Predictions of a model fitted to DFT for known or invented materials:

Q: What does ML-DFT-r2SCAN give for Tb<sub>4</sub>Mg<sub>2</sub>CoSi<sub>4</sub>Ge<sub>7</sub> [P4/mbm]?
A: The ρ(300 K) is 54 μΩ-cm.

Q: What does ML-DFT-r2SCAN give for Hf5C4Bi3 [C2/m]?
A: The ρ(300 K) is 26.5 μΩ-cm.